Values estimated by a neural network for materials that may not exist (not simulated directly):

Calculations on LiRhS2 (P63/mmc) with ML-r2SCAN+rVV10 yield a formation energy of -0.96 eV atom⁻¹.